{"formula": "CdReCl6", "sg": "Pbcn, No. 60", "xc": "ML-r2SCAN+rVV10", "effective hole mass [mₑ]": 6.0}
{"formula": "ZnTeSe2", "sg": "I-43m, No. 217", "xc": "ML-r2SCAN meta-GGA", "effective hole mass [mₑ]": 1.18}
{"formula": "ordered Na0.5Li0.5CdCl3", "sg": "C2/c, No. 15", "xc": "ML-r2SCAN meta-GGA", "effective hole mass [mₑ]": 3.9}
{"formula": "CaLaMnNbO6", "sg": "Pc", "xc": "ML-r2SCAN+U", "effective hole mass [mₑ]": 10.2}
{"formula": "Na5Hf2Si2O9(PO4)", "sg": "P-1, No. 2", "xc": "ML-r2SCAN meta-GGA", "effective hole mass [mₑ]": 10.7}
{"formula": "C16H28Cl6MnN4", "sg": "P-1, No. 2", "xc": "ML-r2SCAN+rVV10", "effective hole mass [mₑ]": 26.2}
{"formula": "Mn9Ag4Ge3Br20", "sg": "C2, No. 5", "xc": "ML-r2SCAN+rVV10", "effective hole mass [mₑ]": 1.89}
{"formula": "Cs2S2", "sg": "Immm, No. 71", "xc": "ML-r2SCAN meta-GGA", "effective hole mass [mₑ]": 1.88}
{"formula": "Cs3Bi2V3O12", "sg": "R-3c", "xc": "ML-r2SCAN meta-GGA", "effective hole mass [mₑ]": 5.7}
{"formula": "C12H14CuSe7P2", "sg": "C2/c, No. 15", "xc": "ML-r2SCAN+rVV10", "effective hole mass [mₑ]": 7.0}
{"formula": "SrGa4Se7", "sg": "Pmn21, No. 31", "xc": "ML-r2SCAN+rVV10", "effective hole mass [mₑ]": 1.37}
{"formula": "Na2CrReO6", "sg": "C2, No. 5", "xc": "ML-r2SCAN+U", "effective hole mass [mₑ]": 5.0}
{"formula": "(NH4)2Cu(VO3F)2·2H2O", "sg": "C2/m", "xc": "ML-r2SCAN+rVV10", "effective hole mass [mₑ]": 15.9}
{"formula": "ZrSeS4", "sg": "Pmn21, No. 31", "xc": "ML-r2SCAN+rVV10", "effective hole mass [mₑ]": 0.84}
{"formula": "MoN2H2", "sg": "R3m, No. 160", "xc": "ML-r2SCAN meta-GGA", "effective hole mass [mₑ]": 0.88}
{"formula": "V4AsPCl10O2", "sg": "I4mm, No. 107", "xc": "ML-r2SCAN+rVV10", "effective hole mass [mₑ]": 18.4}
{"formula": "NaPbF3", "sg": "Pna21, No. 33", "xc": "ML-r2SCAN meta-GGA", "effective hole mass [mₑ]": 4.1}
{"formula": "B8H8BrNO4S", "sg": "P-1, No. 2", "xc": "ML-r2SCAN+rVV10", "effective hole mass [mₑ]": 8.7}
{"formula": "Li6PS5I", "sg": "P-1, No. 2", "case": "carriers: holes", "xc": "ML-HSE06 with spin-orbit coupling where it matters, averaged at 300 K", "direction-averaged hole mass from HSE06 [mₑ]": 1.66}
{"formula": "CaTlGeO4(OH)", "sg": "P212121, No. 19", "xc": "ML-r2SCAN meta-GGA", "effective hole mass [mₑ]": 3.9}
{"formula": "BaAl2Ge3O4N4", "sg": "I222, No. 23", "xc": "ML-r2SCAN meta-GGA", "effective hole mass [mₑ]": 3.13}
{"formula": "C4H10Br2SZr", "sg": "C2/c, No. 15", "xc": "ML-r2SCAN+rVV10", "effective hole mass [mₑ]": 4.5}
{"formula": "Ca2Tl2FeCl3F6", "sg": "Pnma, No. 62", "xc": "ML-r2SCAN+U+rVV10", "effective hole mass [mₑ]": 2.82}
{"formula": "K2CaPaS4", "sg": "P2/m, No. 10", "xc": "ML-r2SCAN+rVV10", "effective hole mass [mₑ]": 17.2}
{"formula": "ordered ZnSb0.5P1.5", "sg": "I4/m, No. 87", "xc": "ML-r2SCAN meta-GGA", "effective hole mass [mₑ]": 0.45}
{"formula": "Li5MoO5", "sg": "P2/m, No. 10", "xc": "ML-r2SCAN meta-GGA", "effective hole mass [mₑ]": 7.1}
{"formula": "Ba2SmNbO6", "sg": "C2/m, No. 12", "xc": "ML-r2SCAN meta-GGA", "effective hole mass [mₑ]": 2.94}
{"formula": "La2GeTiO6", "sg": "R3m", "xc": "ML-r2SCAN+U", "effective hole mass [mₑ]": 1.28}
{"formula": "ScIn7O12", "sg": "R3, No. 146", "xc": "ML-r2SCAN meta-GGA", "effective hole mass [mₑ]": 5.2}
{"formula": "C3H4F3NO", "sg": "P21/c, No. 14", "xc": "ML-r2SCAN+rVV10", "effective hole mass [mₑ]": 8.9}
{"formula": "C20H12CuN2O4", "sg": "P21/c, No. 14", "xc": "ML-r2SCAN+rVV10", "effective hole mass [mₑ]": 12.6}
{"formula": "C7H13BCl3NTi", "sg": "P21, No. 4", "xc": "ML-r2SCAN+rVV10", "effective hole mass [mₑ]": 8.9}